Estimated by a model fitted to DFT

surrogate r2SCAN+rVV10 run on YbSi2(11-21)/BaS(100) (remark: this method failed a lab check: work of separation) finished: work of separation (WoS) = 0.79 J/m²
surrogate r2SCAN+rVV10 run on CaSO4(100)/SrMg2N2(0001) finished: work of separation (WoS) = 0.68 J/m²